# Learned estimates of DFT results for possibly hypothetical materials

Compound  Space group  Method  Colour CIELAB (L*)
RhZrCaGe2  #12  ML-r²SCAN  74.4
MoCu3Y2Ra2  #189  ML-r²SCAN  78.0
AuNpSi  #123  ML-r²SCAN  74.9
Sr2Sc3Hf3  #189  ML-r²SCAN  78.4
GaPd3Sb8  #148  ML-r²SCAN  83.4
ReMn2Sr3O9  #164  ML-r2SCAN+U  48.5
Ca3AgIn  I4122  ML-r²SCAN  85.9
Ca3Co4Ge4As6Pd6  #107  ML-r²SCAN  73.7
Mn5CN4  #71  ML-r²SCAN  73.2
HgNi2Ca5  #140  ML-r²SCAN  81.9
GaPd5Hf  #123  ML-r²SCAN  81.3
RhNi7In3TiZr7  #99  ML-r²SCAN  77.2
AlRh6Sc5  #71  ML-r²SCAN  73.1
Zn2Pd8As  #71  ML-r²SCAN  81.6
AuCuPdY  #160  ML-r²SCAN  77.1
IrThB4  #65  ML-r²SCAN  69.4
Ir2SnO6  #58  ML-r²SCAN  48.0
CeNiAlH2  P-1  ML-r²SCAN  73.3
Ni2CoMn2Si  #12  ML-r²SCAN  78.8
Hf2Co  Pnma  ML-r²SCAN  76.1
Ga3Mg12Ca2  #111  ML-r²SCAN  90.4
AuRu3La2As4  #115  ML-r²SCAN  72.1
Sr2CaLaGd3Hg5  P3m1  ML-r²SCAN  79.6
YNbNi2Ge4  P4mm  ML-r²SCAN  77.4